Estimates for ideal, clean interfaces

{"formula": "TiAl(101)–rock salt-structured KCl(001) interface", "xc": "estimated r²SCAN+rVV10", "remark": "this method failed a lab check: a work of adhesion's change between two substrates", "work of separation W_sep [J m-2]": 0.4}
{"formula": "monoclinic V₂O₅(001)/rhombohedral Sr₂NI(0001)", "xc": "estimated r²SCAN+rVV10", "work of separation W_sep [J m-2]": 0.2}
{"formula": "P63/mmc Pt2B(10-10) on Fd-3m MgAl2O4(111)", "xc": "estimated r²SCAN+rVV10", "remark": "this method failed a lab check: work of separation", "work of separation W_sep [J m-2]": 2.9}
{"formula": "P63/mmc Ti2GaN(10-11) on P6/mmm NbB2(0001)", "xc": "estimated r²SCAN+rVV10", "work of separation W_sep [J m-2]": 4.2}
{"formula": "orthorhombic GeAsSe(001)/rhombohedral BaSiF₆(10-10)", "xc": "estimated r²SCAN+rVV10", "work of separation W_sep [J m-2]": 0.2}
{"formula": "cubic Pd(100)/cubic Ag(110)", "xc": "estimated r²SCAN+rVV10", "work of separation W_sep [J m-2]": 3.1}
{"formula": "cubic TiRe(100)/tetragonal NbAs(001)", "xc": "estimated r²SCAN+rVV10", "work of separation W_sep [J m-2]": 5.1}
{"formula": "Fddd TiGe2(111) on R3m NiS(11-20)", "xc": "estimated r²SCAN+rVV10", "work of separation W_sep [J m-2]": 1.4}
{"formula": "Fm-3m ThP(100) on Fm-3m Pd(100)", "xc": "estimated r²SCAN+rVV10", "work of separation W_sep [J m-2]": 3.7}
{"formula": "I4/m Nb4N5(001) on Fm-3m K2SnCl6(100)", "xc": "estimated r²SCAN+rVV10", "remark": "this method failed a lab check: work of separation", "work of separation W_sep [J m-2]": 0.8}
{"formula": "trigonal IrGe₄(10-10)/tetragonal SrS₂(100)", "xc": "estimated r²SCAN+rVV10", "remark": "this method failed a lab check: work of separation", "work of separation W_sep [J m-2]": 1.1}
{"formula": "Ir(001)–BN(110) (zinc blende type) interface", "xc": "estimated r²SCAN+rVV10", "remark": "this method failed its lab check", "work of separation W_sep [J m-2]": 2.5}
{"formula": "rhombohedral ScCl₃(0001)/rhombohedral AgScO₂(0001)", "xc": "estimated r²SCAN+rVV10", "work of separation W_sep [J m-2]": 0.5}
{"formula": "monoclinic LaTaO₄(001)/rhombohedral IrF₃(01-12)", "xc": "estimated r²SCAN+rVV10", "work of separation W_sep [J m-2]": 1.3}
{"formula": "orthorhombic CrB(010)/cubic BaO(100)", "xc": "estimated r²SCAN+rVV10", "remark": "this method failed a lab check: work of separation", "work of separation W_sep [J m-2]": 1.2}
{"formula": "hexagonal MoSe₂(0001)/hexagonal Zr₂N₂S(0001)", "xc": "estimated r²SCAN+rVV10", "work of separation W_sep [J m-2]": 0.3}
{"formula": "cubic SrO(100)/cubic K₂SnCl₆(100)", "xc": "estimated r²SCAN+rVV10", "work of separation W_sep [J m-2]": 0.3}
{"formula": "cubic HfW₂(111)/cubic Li₂O(111)", "xc": "estimated r²SCAN+rVV10", "remark": "this method failed a lab check: work of separation", "work of separation W_sep [J m-2]": 1.8}
{"formula": "Pm-3m TmTl(111) on P-3m1 CaMg2N2(0001)", "xc": "estimated r²SCAN+rVV10", "remark": "this method failed a lab check: work of separation", "work of separation W_sep [J m-2]": 1.3}
{"formula": "orthorhombic Ir₃Si₄(100)/rhombohedral LaCuO₃(01-12)", "xc": "estimated r²SCAN+rVV10", "work of separation W_sep [J m-2]": 5.1}
{"formula": "monoclinic Ta₂Te₃(20-1)/hexagonal Mn₅Ge₃(10-10)", "xc": "estimated r²SCAN+rVV10", "work of separation W_sep [J m-2]": 0.7}
{"formula": "Cu(001)–GeO₂(0001) (quartz type) interface", "xc": "estimated r²SCAN+rVV10", "remark": "this method failed a lab check: a work of adhesion's change between two substrates", "work of separation W_sep [J m-2]": 0.5}
{"formula": "trigonal La₂O₃(0001)/hexagonal InN(0001)A", "xc": "estimated r²SCAN+rVV10", "work of separation W_sep [J m-2]": 2}
{"formula": "Cu₃Au(111)–Pd-terminated delafossite-structured PdCoO₂(0001) interface", "xc": "estimated r²SCAN+rVV10", "remark": "this method has passed no lab check, and failed one on pairs that react", "work of separation W_sep [J m-2]": 3.9}
{"formula": "tetragonal In(101)/orthorhombic AuSn₄(001)", "xc": "estimated r²SCAN+rVV10", "work of separation W_sep [J m-2]": 1}
{"formula": "tetragonal Nb₄O₅(100)/cubic CdF₂(110)", "xc": "estimated r²SCAN+rVV10", "remark": "this method failed a lab check: work of separation", "work of separation W_sep [J m-2]": 2.4}
{"formula": "cubic Fe(110)/monoclinic Ta₂O₅(100)", "xc": "estimated r²SCAN+rVV10", "remark": "this method failed a lab check: work of separation", "work of separation W_sep [J m-2]": 1.7}
{"formula": "hexagonal Mg(0001)/cubic GaP(110)", "xc": "estimated r²SCAN+rVV10", "remark": "this method failed a lab check: work of separation", "work of separation W_sep [J m-2]": 1.2}
{"formula": "I-43m Pd16S7(110) on Pm-3m TbMg(110)", "xc": "estimated r²SCAN+rVV10", "work of separation W_sep [J m-2]": 3.4}
{"formula": "I41/amd Sn(101) on F-43m TiCoSb(110)", "xc": "estimated r²SCAN+rVV10", "remark": "this method failed a lab check: work of separation", "work of separation W_sep [J m-2]": 1.8}
{"formula": "Fd-3m Ti2C(100) on R-3m Ca2PI(10-14)", "xc": "estimated r²SCAN+rVV10", "remark": "this method failed a lab check: work of separation", "work of separation W_sep [J m-2]": 1}
{"formula": "tetragonal Pt₂Si(101)/trigonal ZrTe₂(0001)", "xc": "estimated r²SCAN+rVV10", "work of separation W_sep [J m-2]": 1.3}